Estimates for ideal, clean interfaces

Compound & Functional & Remark & Work of separation [J/m²] \\
\hline
Cu3Au (111) coating on LaInO3 (100) (orthorhombic perovskite structure) & ML-predicted r2SCAN+rVV10 & this method failed a lab check: a work of adhesion's change between two substrates & 1.26 \\
LaCu2 (0001)/SrMg (110) junction & ML-predicted r2SCAN+rVV10 & - & 2.02 \\